Surrogate-model predictions

Compound	Symmetry	System	Method	Result
InGaAs2	-	F_As–V_As pair [+3], ordered zinc-blende	ML-r2SCAN	long-range migration barrier 2.19 eV
HfO2	Pca21	S atom at an interstitial site with charge 0, polar orthorhombic	ML-estimated r2SCAN	migration energy 0.97 eV
SiC	P63mc	In migration by the interstitial mechanism, 4H, charge -1	estimated r2SCAN	activation energy for migration 1.92 eV
CdTe	F-43m	migration of interstitial tantalum, zinc-blende, charge +5	ML-estimated r2SCAN	migration energy 1.76 eV
TiO2	-	mobile interstitial H [-1], anatase	ML-predicted r2SCAN	migration energy 0.69 eV
silicon	-	Hf on interstitial sites, q = +4	surrogate r2SCAN	activation energy for migration 1.7 eV
rutile GeO2	-	As interstitial with charge +5	ML-r2SCAN	hopping barrier for long-range diffusion 1.22 eV
wurtzite ZnO	-	0 state of the interstitial Fe atom	surrogate HSE06	migration barrier 0.7 eV
MgO	Fm-3m	Ni hopping via vacancies, rock-salt, on Mg's site, paired with a vacancy of Mg, charge -1	ML-estimated r2SCAN	long-range migration barrier 2.12 eV
zircon, ZrSiO4	-	Al(i), q = +1	ML-estimated r2SCAN	hopping barrier for long-range diffusion 1.27 eV
zinc-blende ZnS	-	Ti interstitial, q = +2	estimated HSE06	migration energy 1.28 eV
Al2O3	R-3c	migration of interstitial antimony, corundum, charge +1	estimated r2SCAN	migration energy 2.19 eV
TiSi2	Fddd	Mg_Ti–V_Ti pair, C54	ML-r2SCAN	migration barrier 3.77 eV
ZnTe	-	-1 state of La on the Zn site paired with a Zn vacancy, zinc-blende	ML-r2SCAN	kinetic barrier to long-range diffusion 1.66 eV
zinc-blende AlAs	-	N(As) diffusing via V(As) [-1]	ML-predicted HSE06	migration enthalpy 2.61 eV
YOF	-	0 state of vacancy-mediated W_Y (V_Y partner), rhombohedral	estimated r2SCAN	kinetic barrier to long-range diffusion 3.4 eV
GaP	F-43m	+2 state of interstitial Pd atoms, zinc-blende	ML-estimated r2SCAN	migration barrier 0.8 eV
Ge	-	Cr_i [0], diamond-cubic	ML-predicted HSE06	hopping barrier for long-range diffusion 0.61 eV
zinc-blende GaAs	-	I interstitial carrying total charge +1	surrogate r2SCAN	migration barrier 1.17 eV
diamond	-	Zr_i(+1)	estimated r2SCAN	migration enthalpy 2.37 eV
BN	F-43m	Cr_i(0), zinc-blende	ML-estimated r2SCAN	migration energy 2.07 eV
TaN	P-6m2	vacancy-mediated Li diffusion, WC-type, on Ta's site, paired with a vacancy of Ta	surrogate r2SCAN	migration enthalpy 2.96 eV
ZrO2	-	interstitial K in charge state +1, tetragonal	estimated r2SCAN	kinetic barrier to long-range diffusion 1.62 eV
Sc2O3	-	Se_O–V_O pair [-2], bixbyite	ML-predicted HSE06	migration barrier 3.54 eV
bulk 2H-MoS2	-	+2 state of diffusing Ba interstitials	surrogate HSE06	migration energy 1.41 eV
Cu	-	Zn on the Cu site paired with a Cu vacancy, fcc	estimated r2SCAN	long-range migration barrier 0.82 eV
ZnSe	F-43m	vacancy-mediated F diffusion, zinc-blende, on Se's site, paired with a vacancy of Se, charge -1	surrogate r2SCAN	rate-limiting migration barrier 2.21 eV
BeO	P63mc	-1 state of interstitially diffusing P, wurtzite	ML-estimated r2SCAN	energy barrier for diffusion (excluding formation) 1.52 eV
rhombohedral LaAlO3	-	-1 state of H atom at an interstitial site	ML-estimated r2SCAN	rate-limiting migration barrier 1.04 eV
InP	-	diffusing N interstitials with charge +2, zinc-blende	surrogate HSE06	rate-limiting migration barrier 1.64 eV
La2O3	P-3m1	Cl migration by the vacancy mechanism, hexagonal, on O's site, paired with a vacancy of O, charge +1	surrogate r2SCAN	kinetic barrier to long-range diffusion 2.63 eV
Ga2O3	C2/m	diffusing Ta interstitials, q = +2, β-phase	ML-estimated HSE06	migration barrier 1.24 eV